Task: estimate the ML model of a dielectric-dependent hybrid + spin-orbit coupling result for the β-Ga₂O₃/β-AlGaO₃ heterojunction, strained to β-In₀.₂₅Ga₁.₇₅O₃ (010) (remark: this method failed a lab check).
Answer: electron barrier from the first layer into the second 1.0 eV

Task: estimate the ML model of a dielectric-dependent hybrid + spin-orbit coupling result for the Ba₀.₅Ca₀.₅Zr₀.₅Hf₀.₅O₃/KₓNa₁₋ₓNbO₃ (x = 0.5) heterojunction, strained to SrHfO₃ (001) (remark: this method failed a lab check).
Answer: electron barrier from the first layer into the second -2.4 eV

Task: estimate the ML model of a dielectric-dependent hybrid + spin-orbit coupling result for the β-AlₓIn₁₋ₓGaO₃ (x = 0.75)/β-(AlₓGa₁₋ₓ)₂O₃ (x = 0.25) heterojunction, strained to β-Ga₂O₃ (010) (remark: this method failed a lab check).
Answer: electron barrier from the first layer into the second 0.0 eV

Q: What does an ML model of a dielectric-dependent hybrid + spin-orbit coupling give for the CaSnₓGe₁₋ₓO₃ (x = 0.5)/Ba₀.₅Ca₀.₅Sn₀.₇₅Ti₀.₂₅O₃ heterojunction, strained to PrScO₃ (001) (remark: this method failed a lab check)?
A: The electron barrier from the first layer into the second is 0.8 eV.

Q: What does an ML model of a dielectric-dependent hybrid + spin-orbit coupling give for the PbSnₓTi₁₋ₓO₃ (x = 0.25)/SrHfO₃ heterojunction, strained to BiScO₃ (001) (remark: this method failed a lab check)?
A: The electron barrier from the first layer into the second is 2.5 eV.

Task: estimate the ML model of a dielectric-dependent hybrid + spin-orbit coupling result for the LaₓBi₁₋ₓScO₃ (x = 0.5)/CaZrO₃ heterojunction, strained to K₀.₅Ag₀.₅TaO₃ (001) (remark: this method failed a lab check).
Answer: electron barrier from the first layer into the second 1.1 eV

Task: estimate the ML model of a dielectric-dependent hybrid + spin-orbit coupling result for CaZr0.5Hf0.5O3/SrZrO3 on KTaO3(001) (remark: this method failed a lab check).
Answer: electron barrier from the first layer into the second -0.5 eV

Q: What does an ML model of a dielectric-dependent hybrid + spin-orbit coupling give for La0.5Bi0.5ScO3/BaTiO3 on PbHfO3(001) (remark: this method failed a lab check)?
A: The electron barrier from the first layer into the second is -1.2 eV.

Q: What does an ML model of a dielectric-dependent hybrid + spin-orbit coupling give for the KNbO₃/BiAlO₃ heterojunction, strained to LaAl₀.₅Ga₀.₅O₃ (001) (remark: this method failed a lab check)?
A: The electron barrier from the first layer into the second is 0.6 eV.

Task: estimate the ML model of a dielectric-dependent hybrid + spin-orbit coupling result for the SrSnO₃/BaHfₓSn₁₋ₓO₃ (x = 0.75) heterojunction, strained to YInO₃ (001) (remark: this method failed a lab check).
Answer: electron barrier from the first layer into the second 2.1 eV

Task: estimate the ML model of a dielectric-dependent hybrid + spin-orbit coupling result for the β-Al₀.₂₅In₀.₂₅Ga₁.₅O₃/β-(AlₓGa₁₋ₓ)₂O₃ (x = 0.25) heterojunction, strained to β-Al₀.₇₅In₀.₂₅GaO₃ (010) (remark: this method failed a lab check).
Answer: electron barrier from the first layer into the second 0.5 eV

Q: What does an ML model of a dielectric-dependent hybrid + spin-orbit coupling give for the PbTiO₃/KNbO₃ heterojunction, strained to LaScO₃ (001) (remark: this method failed a lab check)?
A: The electron barrier from the first layer into the second is -0.4 eV.